Task: estimate the ML-r2SCAN result for Mn3MgSb4Se6O4 [No. 2].
Answer: electronic dielectric constant 10.3

Task: estimate the ML-r2SCAN result for Ca2P2Zn [No. 71].
Answer: elastic shear modulus 38.2 GPa